{"formula": "InAl2YS6", "sg": "C2/c", "xc": "ML-r2SCAN meta-GGA", "estimated change in band gap per unit volumetric strain [eV]": -2.78}
{"formula": "monoclinic Li₂In₂SiSe₆", "sg": "Cc, #9", "xc": "ML-r2SCAN+rVV10", "estimated change in band gap per unit volumetric strain [eV]": 0.38}
{"formula": "rhombohedral Mn₃SiO₈", "sg": "R3̄m, #166", "xc": "ML-r2SCAN+U+rVV10", "estimated change in band gap per unit volumetric strain [eV]": -1.25}
{"formula": "C6H16CaP2O11", "sg": "C2/c", "xc": "ML-r2SCAN+rVV10", "estimated change in band gap per unit volumetric strain [eV]": -1.38}